Every entry in this file is a machine-learned estimate of what the listed functional would return, not a calculated or measured result. Some random noise has been added.

The ML-r2SCAN prediction for the dopant segregation energy (positive if the dopant prefers the semiconductor interior to every interface site) of interstitial Mn sitting between the Sc film and the SiGe(001) surface (remark: an idealized interface) is -1.6 eV.
Checked the ML-r2SCAN relaxed separation energy per unit area for the K(110)/rock salt-type TaN(110) interface with P at a dose of 1.6e14 cm^-2 (remark: not checked against measurements) and got about 1.4 J/m2.
In this work, the segregation energy (final minus initial energy as the dopant leaves the semiconductor interior for the best interface site) for the Cl_i defect sitting between the amorphous Al0.8Y0.2O1.5 film and the Ge(001) surface (remark: an idealized interface; a learned potential made the glass) at the ML-r2SCAN level is -3.78 eV.
At the ML-r2SCAN level, the segregation energy (final minus initial energy as the dopant leaves the semiconductor interior for the best interface site) for an interface between NbAu2 (relaxed from COD 1510446) and Si(111) containing Mn at an interstitial site (remark: an idealized interface) is -1.4 eV.
If you need the best-site segregation energy (interface minus semiconductor interior) for As on a host lattice site at the buried interface of CoSi2-covered Ge(110) (remark: an idealized interface), ML-r2SCAN gives about -1.1 eV.
For a vacancy decorated with three Se on adjacent substitutional sites in Si (Fd-3m) after capturing a single Li interstitial, we find the ML-HSE06 incremental binding energy (separate cluster and interstitial minus the combined complex, all neutral) to be 1.7 eV.
Here the binding energy (cost of moving the two defects far apart, all species neutral) for SiGe (F-43m) with the V_Ge defect sitting right next to interstitial Au is given by ML-HSE06 as 3.69 eV.
Within ML-HSE06, the complex binding energy (sum of the two neutral formation energies minus that of the neutral pair) for the Na_i defect directly beside the Zn_i defect in rutile TiO2 comes to 0.2 eV.
Within ML-HSE06, the complex binding energy (sum of the two neutral formation energies minus that of the neutral pair) for one O atom in place of a host Ge atom in the first coordination shell of O on a host lattice site in Ge (Fd-3m) comes to 1.4 eV.
ML-r2SCAN puts the solute segregation energy (energy with the dopant at its preferred interface site less that with it in the semiconductor) for the Mn_i defect at the interface between YGa2 and Si(001) (remark: an idealized interface) at -1.9 eV.
Here the interfacial work of separation (both surfaces relaxed, impurity retained by the one that binds it more strongly) for Co(0001) bonded to lithiophosphate-type Li3PO4(110) with C at a coverage of 0.62 ML in between (remark: not checked against measurements) is given by ML-r2SCAN as 0.5 J/m².
ML-HSE06 puts the neutral-state binding energy for Co at an interstitial site and N at a site normally held by Te in adjacent positions in the zinc-blende ZnTe lattice at 2.3 eV.
